Al(001)/ZrO$_2$(101) (tetragonal zirconia type) stack
functional: ML-r2SCAN+rVV10 with HSE06 band edges
Φ$_{Bn}$: 1.2 eV

Pt(001)/lithiophosphate-structured Li$_3$PO$_4$(010) stack
functional: ML-r2SCAN+rVV10 with HSE06 band edges
Φ$_{Bn}$: 4.9 eV

Cr(110)/rock salt-structured LiF(001) stack
functional: ML-r2SCAN+rVV10 with HSE06 band edges
Φ$_{Bn}$: 5.6 eV

Ag(001)/lithium niobate-structured LiTaO$_3$(11−20) stack
functional: ML-r2SCAN+rVV10 with HSE06 band edges
Φ$_{Bn}$: 1.1 eV

Al$_3$Sc(111)/C(001) (diamond type) stack
functional: ML-r2SCAN+rVV10 with HSE06 band edges
Φ$_{Bn}$: 4.2 eV

Zn(0001) on HfO2(111) (baddeleyite structure)
functional: ML-r2SCAN+rVV10 with HSE06 band edges
Φ$_{Bn}$: 1.5 eV

AgMg(110)/orthorhombic perovskite-structured LaInO$_3$(100) stack
functional: ML-r2SCAN+rVV10 with HSE06 band edges
Φ$_{Bn}$: 1.1 eV

Pd(001)/HfO$_2$(101) (tetragonal zirconia type) stack
functional: ML-r2SCAN+rVV10 with HSE06 band edges
Φ$_{Bn}$: 3.0 eV